2L-MgInGaS4 / ML-r2SCAN+rVV10 (remark: this method failed a lab check) / energy per unit area required to separate the layers 0.294 J/m²
bilayer NiGa2Se4 / ML-r2SCAN+rVV10 (remark: this method failed a lab check) / energy per unit area required to separate the layers 0.272 J/m²
2L-TaFe2Te2 / ML-r2SCAN+rVV10 (remark: this method failed a lab check) / energy per unit area required to separate the layers 0.370 J/m²
2L-Zn2Au2S5 / ML-r2SCAN+rVV10 (remark: this method failed a lab check) / energy per unit area required to separate the layers 0.351 J/m²
2L-MgBr2 / ML-r2SCAN+rVV10 (remark: this method failed a lab check) / energy per unit area required to separate the layers 0.175 J/m²
2L-CrOBr / ML-r2SCAN+rVV10 (remark: this method failed a lab check) / energy per unit area required to separate the layers 0.251 J/m²
bilayer Nb2CuS4 / ML-r2SCAN+rVV10 (remark: this method failed a lab check) / energy per unit area required to separate the layers 0.404 J/m²
2L-Bi2S2Se / ML-r2SCAN+rVV10 (remark: this method failed a lab check) / energy per unit area required to separate the layers 0.280 J/m²
2L-V2PdSe6 / ML-r2SCAN+rVV10 (remark: this method failed a lab check) / energy per unit area required to separate the layers 0.378 J/m²
2L-NbTe2I2 / ML-r2SCAN+rVV10 (remark: this method failed a lab check) / energy per unit area required to separate the layers 0.238 J/m²
bilayer CrAsS4 / ML-r2SCAN+rVV10 (remark: this method failed a lab check) / energy per unit area required to separate the layers 0.263 J/m²
2L-As2O3 / ML-r2SCAN+rVV10 (remark: this method failed a lab check) / energy per unit area required to separate the layers 0.285 J/m²
2L-Hf5P2Se4 / ML-r2SCAN+rVV10 (remark: this method failed a lab check) / energy per unit area required to separate the layers 0.386 J/m²
2L-LuAsS4 / ML-r2SCAN+rVV10 (remark: this method failed a lab check) / energy per unit area required to separate the layers 0.239 J/m²
2L-HfNbS4 / ML-r2SCAN+rVV10 (remark: this method failed a lab check) / energy per unit area required to separate the layers 0.325 J/m²
2L-TaPtI2 / ML-r2SCAN+rVV10 (remark: this method failed a lab check) / energy per unit area required to separate the layers 0.293 J/m²
bilayer RhS / ML-r2SCAN+rVV10 (remark: this method failed a lab check) / energy per unit area required to separate the layers 0.521 J/m²
bilayer InS / ML-r2SCAN+rVV10 (remark: this method failed a lab check) / energy per unit area required to separate the layers 0.244 J/m²
2L-NiPS3 / ML-r2SCAN+rVV10 (remark: this method failed a lab check) / energy per unit area required to separate the layers 0.276 J/m²
P bilayer / ML-r2SCAN+rVV10 (remark: this method failed a lab check) / energy per unit area required to separate the layers 0.374 J/m²
2L-Hf2CaTe2 / ML-r2SCAN+rVV10 (remark: this method failed a lab check) / energy per unit area required to separate the layers 0.421 J/m²
2L-TaNi2Te2 / ML-r2SCAN+rVV10 (remark: this method failed a lab check) / energy per unit area required to separate the layers 0.371 J/m²
2L-TiNBr / ML-r2SCAN+rVV10 (remark: this method failed a lab check) / energy per unit area required to separate the layers 0.245 J/m²
2L-Ta2Pd3Se5 / ML-r2SCAN+rVV10 (remark: this method failed a lab check) / energy per unit area required to separate the layers 0.363 J/m²
2L-SiCl2 / ML-r2SCAN+rVV10 (remark: this method failed a lab check) / energy per unit area required to separate the layers 0.147 J/m²
2L-WS2 / ML-r2SCAN+rVV10 (remark: this method failed a lab check) / energy per unit area required to separate the layers 0.344 J/m²
bilayer CrSe2 / ML-r2SCAN+rVV10 (remark: this method failed a lab check) / energy per unit area required to separate the layers 0.441 J/m²
2L-As2S3 / ML-r2SCAN+rVV10 (remark: this method failed a lab check) / energy per unit area required to separate the layers 0.261 J/m²
2L-Zr2PTe2 / ML-r2SCAN+rVV10 (remark: this method failed a lab check) / energy per unit area required to separate the layers 0.361 J/m²
2L-TcO3F / ML-r2SCAN+rVV10 (remark: this method failed a lab check) / energy per unit area required to separate the layers 0.277 J/m²
2L-TiTaS4 / ML-r2SCAN+rVV10 (remark: this method failed a lab check) / energy per unit area required to separate the layers 0.339 J/m²
2L-TiTe5 / ML-r2SCAN+rVV10 (remark: this method failed a lab check) / energy per unit area required to separate the layers 0.291 J/m²